- Zn3(PO4)2F3·7H2O (P-1): ML-r2SCAN+rVV10 electron band mass 1.72 m₀